Properties predicted by machine learning for real and hypothetical materials (not calculations).

Ag3Ir on amorphous Al2O3
functional: ML-r²SCAN
remark: a learned potential made the glass; this method failed a lab check
effective work function (EWF): 4.21 eV

LuTc/amorphous Al₂O₃ interface
functional: ML-r²SCAN
remark: a learned potential made the glass; this method failed a lab check
effective work function (EWF): 3.45 eV